Surrogate-model predictions

| crystal | theory | W$_{sep}$ [J/m^2] |
|---|---|---|
| F-43m BeTe(110) on Ia-3 La2O3(110) | ML-predicted r²SCAN+rVV10 | 1.73 |
| Ti$_2$C(110)/Ti$_4$O$_5$(101) interface | ML-predicted r²SCAN+rVV10 | 3.82 |
| NiB(111)/Al(110) interface | ML-predicted r²SCAN+rVV10 | 2.27 |
| IrGe(001)/NiSi(001) interface | ML-predicted r²SCAN+rVV10 | 3 |